Estimates, from a fitted model

Columns: ML-estimated enthalpy of formation [eV atom⁻¹]; ML-estimated average volume per atom [Å³]; ML-estimated bulk modulus B [GPa]; ML-estimated isotropic shear modulus [GPa]
La1.93V0.07CSe (P63/mmc): -1.3 24.4 77 38.1
Al1 Nb4 Nd2 Pd1: -0.27 20.6 110 36.6
Bi1 F4 K1 (Pnma): -2.6 15.77 40 20.0
Ba1 O4 Tl2: -1.5 15.74 110 35.7
Pd2 Yb1 (Fd-3m): -0.8 17.76 130 38.8
Li3 Nd3 S24 Ti6 Y4: -1.9 20.1 71 34.3
Zn4InH9C5: -0.02 11.27 24 14.4
Be3 Bi2: 0.12 18.75 60 28.2
As3 Bi1 F15 Rb3: -2.5 17.18 19 10.9
CaAlCO4F: -3.0 10.66 100 55
LaNi4.6Al0.4: -0.31 14.57 130 58
Cl2 O5 Si1: -0.77 16.09 18 13.2
Be1 Br2 Cl12 K4 Ti2: -1.9 27.4 14 7.1
TbOF: -4.2 13.45 140 70
Au1 Sb1: -0.05 23.3 68 17.8
O7 Re2 Tb2: -2.7 12.30 190 90
Co1 F12 Sb2 (P-1): -2.3 13.55 23 16.3
KPb2I5: -0.9 39.9 13 7.3
InH3: 0.33 14.14 16 11.9
PO2: -2.2 13.53 25 18.0
KP3: -0.31 26.6 14 9.0
F6 Na2 Sn1: -2.9 14.23 31 16.9
CsAl2Br7: -1.6 35.8 8 4.30
Ca3Ge4: -0.57 24.1 53 31.6